Q: What does ML-r2SCAN meta-GGA give for Ba2SnO4 in I4/mmm (at 300 K)?
A: The isotopically pure lattice thermal conductivity is 6.3 W/(m K).

Q: What does ML-r2SCAN meta-GGA give for Ni3Al on amorphous HfSiO4 (remark: a learned potential made the glass)?
A: The unrelaxed work of separation is 1.09 J/m².

Task: estimate the ML-HSE06 hybrid DFT result for LiAgMnI$_{4}$ in I$\bar{4}$, tetragonal.
Answer: predicted band gap 3.88 eV

Q: What does ML-r2SCAN+rVV10 give for the (001) face of HfTi$_{11}$VSb$_{3}$ in Amm2, orthorhombic?
A: The work function is 3.66 eV.

Task: estimate the ML model of a dielectric-dependent hybrid with spin–orbit coupling result for La0.5Bi0.5ScO3/SrHf0.75Sn0.25O3 on KTaO3(001) (remark: this method failed a lab check).
Answer: electron barrier from the first layer into the second 1.49 eV

Q: What does ML-r2SCAN meta-GGA give for BiCu/Al$_{2}$O$_{3}$, with 4.5 interfacial O atoms per nm² (remark: a learned potential made the glass)?
A: The unrelaxed work of separation is 1.67 J/m².

Task: estimate the ML-r2SCAN meta-GGA result for ordered ZnSnSb$_{0.5}$P$_{1.5}$ in C2, monoclinic.
Answer: static dielectric constant 14.6

Task: estimate the ML-r2SCAN+rVV10 result for In4Te3 in Pnnm.
Answer: mean lattice thermal conductivity with one isotope of each element at 300 K by the Boltzmann equation in r2SCAN 0.65 W/(m K)

Task: estimate the ML-r2SCAN meta-GGA result for the (010) surface of Ta4Ti2InCo3Ni2 in Cmm2.
Answer: work function 4.29 eV

Q: What does ML-HSE06 hybrid DFT give for ordered Cd$_{0.5}$Zn$_{0.5}$Sb$_{2}$ in F222, orthorhombic?
A: The predicted band gap is 0.66 eV.

Task: estimate the ML-HSE06 with spin–orbit coupling result for GaAs$_{1-x}$Sb$_{x}$ (x = 0.9375)/CdSe (substrate: InAs(001)) (remark: this method failed a lab check).
Answer: electron barrier from the first layer into the second -0.59 eV

Q: What does ML-r2SCAN+rVV10 give for ordered CdSe$_{0.8}$S$_{0.2}$ in P3m1, trigonal (at 300 K)?
A: The isotopically pure lattice thermal conductivity is 4.8 W/(m K).